Estimates, from a fitted model

For each compound: ML-estimated Debye θ [kelvins]; ML-estimated volume per atom [Å³]; ML-estimated enthalpy of formation [eV/at.]
HfOBa, 221 22.6 -2.01
RbCoSb, 153 31.7 -0.23
Tm4N60 [C2/m, No. 12], 208 16.41 0.26
Pt2Ti2ISb, 199 21.1 -0.76
RbAs2Rh2, 227 22.1 -0.65
PtPd2N2, 294 12.12 0.18
KCdCl2.85Br0.15, 202 26.3 -1.74
SnZr, 294 22.4 -0.69
Sm0.94Er0.06PRuO, 372 15.93 -2.15
YBrO [P4/nmm, No. 129], 266 20.1 -3.31
Li0.6Na0.4InSe2, 213 25.0 -0.97
Ni0.88Co0.2Ge [P2_13, No. 198], 370 13.05 -0.30
KHf2As2, 225 23.5 -0.91
CoAs0.5Sb0.5, 356 15.09 -0.25
Ni8In3Sc6Sb3As4, 304 17.30 -0.77
Ca3Fe2O6, 474 12.43 -2.61